Estimates for ideal, clean interfaces

{"compound": "hexagonal NbB2 (11-20) grown on orthorhombic AlInN2 (110) [wurtzite (10-10)]", "method": "ML-predicted r2SCAN+rVV10", "remark": "this method failed a lab check: work of separation", "work per unit area to separate the interface into two free surfaces [J/m²]": 2.82}
{"compound": "rhombohedral Ni3C (01-12) grown on cubic LaPd3 (111)", "method": "ML-predicted r2SCAN+rVV10", "work per unit area to separate the interface into two free surfaces [J/m²]": 3.32}
{"compound": "Ca (001) deposited on N-ended Ti3AlN (001) (antiperovskite type)", "method": "ML-predicted r2SCAN+rVV10", "remark": "this method has passed no lab check, and failed one on pairs that react", "reversible work per unit area to separate the interface into two free surfaces [J/m²]": 1.41}
{"compound": "cubic SrHg (110) grown on hexagonal CuScO2 (11-22)", "method": "ML-predicted r2SCAN+rVV10", "remark": "this method failed a lab check: work of separation", "work per unit area to separate the interface into two free surfaces [J/m²]": 1.93}
{"compound": "Pa-3 PtP2(110) on I-42d CuAlS2(101)", "method": "ML-predicted r2SCAN+rVV10", "work per unit area to separate the interface into two free surfaces [J/m²]": 1.24}
{"compound": "hexagonal TiB2 (0001) grown on cubic ZnSe (110)", "method": "ML-predicted r2SCAN+rVV10", "remark": "this method failed a lab check: work of separation", "work per unit area to separate the interface into two free surfaces [J/m²]": 2.79}
{"compound": "cubic YNi2 (100) grown on orthorhombic ZrSi (010)", "method": "ML-predicted r2SCAN+rVV10", "work per unit area to separate the interface into two free surfaces [J/m²]": 3.18}
{"compound": "La(111) on GaPO4(01−12) (berlinite structure)", "method": "ML-predicted r2SCAN+rVV10", "remark": "this method failed a lab check: a work of adhesion's change between two substrates", "reversible work per unit area to separate the interface into two free surfaces [J/m²]": 2.46}